Machine-learning estimates for known or invented materials (not first-principles results):

Compound & Symmetry & Case & Theory & Result \\
\hline
ordered InSe$_{0.75}$S$_{0.25}$ & P6$_{3}$mc & neutral selenium vacancy, Se-rich growth conditions & ML-r2SCAN+rVV10 & unrelaxed E$_{form}$ 3.04 eV \\
VW$_{2}$ & I4/mmm & - & ML-r2SCAN & hyperbolic window width 0.000 eV \\
neodymium digermanate (Nd$_{2}$Ge$_{2}$O$_{7}$) & C2/m & - & ML-r2SCAN & integrated IR intensity (strongest peak) 1782 km/mol \\
FrRu2As2 & P-3m1 & - & ML-r2SCAN & Fermi-level spin polarization magnitude 5.1 % \\